compound	symmetry	system	functional	remark	result
Tl3TaTe4	P21	-	ML-r2SCAN+rVV10	without LO-TO splitting	ω_max(Γ) 211 cm⁻¹
monoclinic Ti3Ga7	C2/m, No. 12	(510) surface	an ML model of the study of adsorption in HSE06 (starting from r2SCAN's structures)	-	ΔE_O* (HSE06) -1.45 eV
rhombohedral Ga4Al5	R-3m, No. 166	-	ML-DFT-r2SCAN	-	predicted energy gap 0.00 eV
monoclinic Sr2Ga2As3	C2/m, No. 12	As vacancy (V_As)	ML-DD-RSH-CAM	further charges may be stable	(-1/0) defect level above the top of the valence band 0.57 eV
GeS2	P42/nmc	As on Ge's site	ML-r2SCAN+rVV10 with HSE06 band edges	further charges may be stable	(0/+1) defect level above the top of the valence band 1.14 eV
tetragonal CeCo2Ge2	I4/mmm, No. 139	-	ML-DFT-r2SCAN	-	enthalpy of formation -0.53 eV per atom
hexagonal HfCoC	P-62m, No. 189	(0001) surface	ML-DFT-r2SCAN	-	γ_surf 2.84 J m⁻²
Os(10-10)–1L BiOBr interface	-	-	ML-r2SCAN+rVV10	-	work of separation without relaxation 0.64 J m⁻²
Ir on 3C-SiC(001)	-	-	ML-r2SCAN with HSE06 band edges	this method failed a lab check	Schottky barrier Φ_n 0.85 eV
interface of LaxBi1−xInO3 (x = 0.5) with AgNbxSb1−xO3 (x = 0.25) on a (001) Y0.5Bi0.5ScO3 substrate	-	-	an ML model of a dielectric-dependent hybrid with spin–orbit coupling	this method failed a lab check	valence-band offset (La0.5Bi0.5InO3 minus AgNb0.25Sb0.75O3) 0.19 eV
RhAl	Pm-3m	Al and Rh on each other's sites, charge: 0	ML-DFT-r2SCAN	-	swap energy ΔE_swap for two nearby atoms 4.29 eV
C2/m CuAl(11-2) on R3m Sb2TeSe2(0001)	-	-	ML-r2SCAN+rVV10 with HSE06 band edges	this method failed a lab check	Schottky barrier Φ_n -0.24 eV
Pt2Ge(10-10) on Pd3P2S8(0001)	-	-	ML-r2SCAN+rVV10	this method failed a lab check	work of separation 0.58 J m⁻²
trigonal KLiPO3·3H2O	P31c, No. 159	-	ML-DFT-r2SCAN	-	static relative permittivity 5.68
Re3Bi on top of amorphous SiO2	-	-	ML-DFT-r2SCAN	a learned potential made the glass	ideal work of separation with unrelaxed surfaces 0.04 J m⁻²
tetragonal CsAgZnGeP4	I-4, No. 82	-	ML-DFT-HSE06	-	optical dielectric constant 8.7